Properties predicted by machine learning for materials that may not exist (not calculations)

Compound  Symmetry  Case  Theory  Remark  Result
orthorhombic Cu1 Li1 O8 P2 W1  Cmcm, no. 63  -  ML-r²SCAN+U  -  predicted electronic band gap 1.47 eV
tetragonal K2 Na4 O15 P6  I4/m, no. 87  -  ML-r²SCAN  -  incompressibility 36.4 GPa
non-crystalline Ga51Ge16Sb11Se4S18 (at.%)  -  -  ML-r²SCAN+D3  a learned potential made the glass  predicted band gap excluding tail states 1.51 eV
hexagonal Fe2 Mn6 Mo4 V3  P6_222, no. 180  -  ML-r²SCAN  -  predicted electronic band gap 0.00 eV
trigonal gadolinium(III) oxide (Gd2O3)  P-3m1, no. 164  (0001) facet  ML-r²SCAN  -  surface energy γ 0.91 J/m²
Na3CaGaSe6  Pm  -  ML-r²SCAN+rVV10  -  effective mass of a hole (m*_h) 1.54 m_0
amorphous Si43As20Se37  -  -  an ML model of a learned potential  -  density ρ 3.44 g/cc
orthorhombic Cl3 N1 O3 Pr4  Cmce, no. 64  -  ML-r²SCAN  without LO-TO splitting  highest-frequency Γ mode without LO–TO splitting 660 cm^-1
Al(111) on VC(001) (rock salt structure)  -  -  ML-r²SCAN+rVV10  this method failed a lab check  work of separation 1.85 J/m²
GaAlSb2  I-42d  carriers: holes  ML-HSE06 with spin-orbit coupling where it matters, averaged at 300 K, over all directions  -  direction-averaged hole mass from HSE06 0.308 m_0
Zn0.0625Cd0.75Mg0.1875S–GaAs heterointerface grown on GaAs(001)  -  -  ML-HSE06 with spin–orbit coupling  this method failed a lab check  VBO (Zn0.0625Cd0.75Mg0.1875S relative to GaAs) -1.55 eV
Y2Cu4SnGa3  C2221  -  ML-r²SCAN  -  bare plasma frequency ω_pl 5.20 eV